Estimates for ideal, clean interfaces

- film of BaMoO4(001) on InGaO3(0001): surrogate r2SCAN+rVV10 work of separation 0.66 J/m²
- film of Co2Al9(001) on NbO(100): surrogate r2SCAN+rVV10 work of separation 3.55 J/m²